# Machine-learning estimates

According to ML-r2SCAN+U, W₃Mg₂Lu₃O₁₂ (P6₃mc) has an ab-plane effective electron mass of 8.4 m_e.
At the ML-r2SCAN meta-GGA level, Bi₂KSbO₆ (R3) shows an ab-plane effective electron mass of 1.42 m_e.
According to ML-r2SCAN meta-GGA, CrMgN₂ (P6₃/mmc) has an ab-plane effective electron mass of 1.98 m_e.
According to ML-r2SCAN meta-GGA, LiRb₂Sb₃O₁₂ (R3̄m) has an ab-plane effective electron mass of 3.3 m_e.